Surrogate-model predictions

estimated HSE run on ZrSiO4 (space group I4_1/amd, #141), complex formed by Ga replacing Si and a vanadium interstitial finished: association energy for Ga_Si⁻¹ + vanadium_i⁺¹ -> (Ga_Si-vanadium_i)⁰ (positive = bound) = 0.73 eV
ML-predicted HSE06 run on monoclinic HfO2 (space group P21/c), substitutional N on the O sublattice next to a vacancy on the O site (remark: shallow levels aren't counted) finished: ε(+1/0) − E_V = 4.04 eV